Learned estimates of DFT results for materials that may not exist:

We ran ML-DFT-r2SCAN on tungsten containing dissolved chlorine at 850 kelvin and found that its grain-boundary segregation free energy ΔG_seg is -2.77 eV. When the SrHfO3/KxNa1−xTaO3 (x = 0.5) heterojunction grown on KTaO3(001) is calculated with an ML model of a dielectric-dependent hybrid + SOC (remark: this method failed a lab check), the conduction band offset of K0.5Na0.5TaO3 with respect to SrHfO3 is -2.24 eV. We ran ML-r²SCAN+rVV10 on the (100) surface plane of C4H6ClCuO10 (space group P2/c) (from the bulk band edges) and found that its ionisation energy is 6.13 eV. When the (10-11) surface of CaNbN2 (space group R-3m) is calculated with ML-r²SCAN+rVV10, the E_vac − E_F is 2.63 eV. When Ga and Te on each other's sites in Mn7In7Ga4Te4 (space group Cmmm) (charge: 0) is calculated with ML-DFT-r2SCAN, the defect formation energy E_form of a closely spaced antisite pair is 0.78 eV. We ran ML-r²SCAN+rVV10 on the CaO(100)/LaCd(100) interface (remark: this method failed a lab check) and found that its separation work is 0.96 J/m2. We ran ML-DFT-r2SCAN on crystalline ReTi on a-HfO2, with 7 O/nm² at the interface (remark: a learned potential made the glass) and found that its work of adhesion W_ad for rigid separation is 3.88 J/m2. We ran ML-DFT-r2SCAN on a dilute Rh solute in hafnium (space group I-43m) and found that its E_sol relative to the pure solute element is -0.60 eV. When amorphous In57Ge34Sb9 is calculated with ML-r²SCAN with HSE06's shift (remark: a learned potential made the glass; this method failed a lab check), the predicted E_g (Tauc) is 0.27 eV. When HfNi2Ga on GaAs(110) is calculated with ML-DFT-r2SCAN, the interfacial energy γ is 0.73 J/m2. We ran ML-r²SCAN with hybrid band edges on the 1L WSe2–a-La0.9Tm0.1O1.5 interface (remark: a learned potential made the glass; this method failed a lab check; 4f levels left out) and found that its conduction band offset of La0.9Tm0.1O1.5 with respect to WSe2 is 3.09 eV. We ran ML-r²SCAN+rVV10 on the (0001) surface plane of Pd5AuH4 (space group P-3m1) and found that its E_vac − E_F is 5.38 eV. We ran ML-DFT-r2SCAN on Cr and Te on each other's sites in La3CrTeO6S3 (space group P63/m) (charge: 0) and found that its defect formation energy E_form of a closely spaced antisite pair is 2.89 eV. We ran ML-DFT-r2SCAN on RbAgCrO4 (space group P31c) (remark: without LO-TO splitting) and found that its ω_max(Γ) is 937 cm^-1. When Si3As2S3 (space group P21/c) is calculated with ML-r²SCAN and r²SCAN+rVV10, the ε_∞ is 6.01. When Na2Ga2Sb2O7 (space group P-3) is calculated with ML-DD-r²SCANH with spin-orbit coupling, the predicted E_g is 5.41 eV.